These calculated values have been blurred a little, so none is exact.

[approximate r2SCAN] The change in the band discontinuities ΔE_v and ΔE_c (In0.5Al0.5As minus In0.5Ga0.5As) for substitutional B on the Al, Ga or In site at the In0.5Al0.5As/In0.5Ga0.5As(001) heterointerface (2D concentration of 1.44×10¹⁴ atoms per cm²) is about -0.01 eV.
Result for interstitial fluorine at the interface of germanium grown on (110)-oriented silicon (2D concentration of 1.59×10¹⁴ atoms per cm²), approximate HSE06 level, E_seg (from bulk Si): about 0.11 eV.
The predicted E_m along [0 0 1] for Sn_i migration in zircon-type HfSiO4 (charge state +4), using approximate HSE06, is 2.01 eV.
Result for TbZn(111)/ScAl3(111), approximate r²SCAN+rVV10 level, ideal work of separation: 2.37 J m⁻².
For reference, the approximate r2SCAN E_seg (from bulk Si) for Li as an interstitial at the interface of Ge on Si(110) (1.59×10¹⁴ per cm²) is -0.07 eV.
The Gibbs free energy of grain boundary segregation obtained with approximate r2SCAN for iridium in platinum at 450 K is about -0.1 eV.
Modelling B substituting for Al or Ga at the AlN/GaN(0001) interface (2D concentration of 0.71×10¹⁴ atoms per cm²) with approximate r2SCAN, one finds that the change in the band discontinuities ΔE_v and ΔE_c (AlN minus GaN) is 0.02 eV.
As for the complex formed by Ca at the Hf position and La at the Hf position (Ca_Hf–La_Hf) in monoclinic HfO2 (P21/c) (remark: the host may rearrange around Ca_Hf–La_Hf(0); the host may rearrange around Ca_Hf–La_Hf(-1)), the (0/-) level's depth below the conduction band minimum with approximate HSE06 comes out at 5.37 eV.
Turning to the a-ZrO2–crystalline TaZrN2 interface (remark: a learned potential made the glass), the approximate r2SCAN work of separation with slabs frozen at the interface geometry amounts to about 1.37 J m⁻².
Estimated lowest energy found relative to the nearest-neighbour configuration for defects 4.8 Å apart in charge state -4 for the complex formed by C at the O position and Mg at the Hf position (C_O–Mg_Hf) in hafnium oxide HfO2 (Pca21) (approximate r2SCAN): about 0.13 eV.
Question: For the complex formed by Ca at the Y position and N at the O position (Ca_Y–N_O) in cubic Y2O3 (remark: the host may rearrange around Ca_Y–N_O(+5); Ca_Y–N_O(+5) may not be converged; the host may rearrange around Ca_Y(+1)), what is the pair binding energy for Fermi level at the host's own trapped hole's level (> 0 is attractive) in approximate HSE06? Answer: 1.35 eV.
Density functional theory with approximate HSE06 puts the metastable (-/2-) level relative to the valence band maximum for the complex formed by Al at the Si position and Al at the Si position (Al_Si–Al_Si) in zircon (ZrSiO4) at about 1.35 eV.
Density functional theory with approximate HSE06 puts the pair binding energy for neutral defects (> 0 is attractive) for the complex formed by S at the O position and Zn at the Ga position (S_O–Zn_Ga) in beta-Ga2O3 (C2/m) at about 1.10 eV.
